## Re/diamond(001)
ML-r2SCAN results
interface energy: 4.23 J/m²

## Ni11AuSn2Ti4 (space group P4mm)
ML-r2SCAN results
formation energy from the elements: -0.37 eV per atom

## NaLi3Cd4Sb4H24 (space group P312)
ML-r²SCAN+rVV10 results
effective mass of holes: 1.08 m₀

## Hf3Mo3As2P (space group P-62m)
ML-r²SCAN+rVV10 results
bulk modulus B: 207 GPa

## a-Si0.7Hf0.3O1.634N0.244
ML-r²SCAN+rVV10 results
remark: a learned potential made the glass
density (d): 4.37 g/cm3

## Fm-3m RbCl(110) on F-43m Li2AgSb(110)
ML-r²SCAN+rVV10 results
remark: this method failed a lab check
work of separation: 0.56 J/m²

## InAl3N4 (space group Cm), Co on Al's site
ML-r²SCAN with HSE06 band edges results
remark: further charges may be stable
(+/0) CTL above the VBM: 0.79 eV

## Mg5Ag(1 3 1) (space group Cmmm)
ML-r2SCAN results
electron work function: 3.84 eV

## Ba2ZnSn5 (space group Cmcm), (001) surface
ML-r2SCAN results
specific surface energy: 0.46 J/m²

## K6Ca3Ta3Te3As11(1 1 -1) (space group P-1)
ML-r2SCAN results
specific surface energy: 0.27 J/m²

## Au3Sn5P6 (space group I-43m)
ML-r²SCAN+rVV10 results
G-modulus: 32.4 GPa

## RuGeO4 (space group P2/c), oxygen vacancy (V_O) diffusion, ion charge: -2, path: the easiest
ML-HSE06 on a learned potential's paths results
migration energy barrier: 1.51 eV

## rock salt-type BaO(110)/Ni(001) interface
ML-r²SCAN+rVV10 with HSE06 band edges results
n-type SBH: 0.67 eV

## Nb4B3(2 0 1) (space group C2/m)
ML-r2SCAN results
electron work function: 4.04 eV

## NbV3Ga8Sn4 (space group P42/mmc)
ML-r2SCAN results
estimated electronic band gap: 0.00 eV

## a-Ge7Si10Sb9Te29S45
ML-r²SCAN+D3 results
remark: a learned potential made the glass
estimated band gap excluding tail states: 1.51 eV